Formula & Space group & Theory & Remark & Result \\
\hline
In0.0625Al0.125Ga0.8125As/Al0.875Ga0.125P0.625Sb0.375 on AlP0.4375Sb0.5625(001) & - & ML-HSE06 + SOC & this method failed a lab check & conduction band offset of the second layer with respect to the first layer 0.24 eV \\
tetragonal zinc phosphide (101) with a 413 MAX phase AlTi$_4$N$_3$(0001) overlayer & - & ML-r²SCAN+rVV10 with HSE06 band edges & this method failed a lab check & electron Schottky barrier 0.57 eV \\
WTiNi$_2$ & Fm-3m, #225 & ML-r²SCAN & - & average linear thermal expansivity at T = 300 K 9.1 ppm/K \\
orthorhombic antimony trisulfide (100)/orthorhombic Y$_3$Ge$_4$(001) & - & ML-r²SCAN+rVV10 & this method failed a lab check & work per unit area to separate the interface into two free surfaces 1.32 J/m^2 \\
BiAlO$_3$/CaSn$_{0.5}$Ge$_{0.5}$O$_3$ heterojunction grown on KTaO$_3$(001) & - & an ML model of a dielectric-dependent hybrid + SOC & this method failed a lab check & valence band offset of the first layer with respect to the second layer 1.11 eV \\
hexagonal Ti$_2$InN(0001)/orthorhombic strontium pyrotantalate (010) & - & ML-r²SCAN+rVV10 & this method failed a lab check & work per unit area to separate the interface into two free surfaces 1.85 J/m^2 \\
amorphous Ta69Te23Y8 oxynitride with 32% N & - & ML-r²SCAN & a learned potential made the glass & per-atom formation energy -2.03 eV/atom \\
Zn(0001) on WSi-ended W5Si3(110) (W5Si3 structure) & - & ML-r²SCAN+rVV10 & this method failed a lab check & reversible work per unit area to separate the interface into two free surfaces 2.87 J/m^2 \\
MoPt$_2$Si$_3$ on top of AlGaN$_2$(0001) & - & ML-r²SCAN with HSE06 band edges & this method failed a lab check & electron Schottky barrier 1.47 eV \\
orthorhombic LaTb2PdO6 & Pnma & ML-r²SCAN+U & - & conduction-band effective mass 6.1 m_e \\
amorphous 71GeO$_2$–29Ga$_2$O$_3$ (mol%) & - & ML-r²SCAN with HSE06's shift & a learned potential made the glass; this method failed a lab check & estimated E$_g$ (Tauc) 3.83 eV \\
amorphous 57.5In$_2$O$_3$–34.6SiO$_2$–7.9TiO$_2$ (mol%) & - & ML-r²SCAN+rVV10 & a learned potential made the glass & energy of formation ΔE$_f$ -2.15 eV/atom \\